Machine-learning estimates, not calculations

Calculations on a film of VIr3(100) [Pm-3m] on Cu2ZnSnS4(001) [I-4] with estimated r2SCAN+rVV10 (remark: this method failed a lab check: work of separation) yield a W_sep of 2.71 J m⁻².
Calculations on a film of TbMg(100) [Pm-3m] on PbS(100) [Fm-3m] with estimated r2SCAN+rVV10 (remark: this method failed a lab check: work of separation) yield a W_sep of 2.4 J m⁻².
Calculations on a film of Ta(110) [Im-3m] on BP(110) [F-43m] with estimated r2SCAN+rVV10 (remark: this method failed a lab check: work of separation) yield a W_sep of 4.51 J m⁻².
With estimated r2SCAN+rVV10, we obtain for a film of V3Sn(100) [Pm-3n] on Ag2BaSnS4(001) [I222] (remark: this method failed a lab check: work of separation) a W_sep of 2.43 J m⁻².
Calculations on a film of PrHg(110) [Pm-3m] on TaN(10-10) [P-62m] with estimated r2SCAN+rVV10 yield a W_sep of 3.31 J m⁻².
Calculations on a film of NaBr(100) [Fm-3m] on Sr2Si(001) [Pnma] with estimated r2SCAN+rVV10 yield a W_sep of 0.48 J m⁻².
With estimated r2SCAN+rVV10, we obtain for a film of SrZnO2(100) [Pnma] on TiO2(101) [I41/amd] a W_sep of 0.76 J m⁻².
With estimated r2SCAN+rVV10, we obtain for a film of Au(100) [Fm-3m] on FeB(210) [Pnma] a W_sep of 2.57 J m⁻².